Estimated by a model fitted to DFT

Crystal; Method; Remark; Result
P-62m Pd2Si(10-10) on Cmcm ZrSi(001); ML-estimated r2SCAN+rVV10; -; work of interfacial separation 3.19 J/m2
ruthenium aluminide (110)/tellurium dioxide (101) (paratellurite type); ML-estimated r2SCAN+rVV10; this method failed a lab check: a work of adhesion's change between two substrates; work of separation (WoS) 1.25 J/m2
I41md TaP(001) on Fd-3m Si(111); ML-estimated r2SCAN+rVV10; this method failed a lab check: work of separation; work of interfacial separation 4.27 J/m2
Ti8C5(01-12)/PtGeSe(010) interface; ML-estimated r2SCAN+rVV10; this method failed a lab check: work of separation; work of interfacial separation 2.12 J/m2